compound	symmetry	method	volume [Å³ per atom]
IrW$_5$Nb$_6$	Immm	ML-r2SCAN meta-GGA	16.6
Au$_4$Pd$_2$Ag$_3$GaCa$_2$	P3m1	ML-r2SCAN meta-GGA	19.1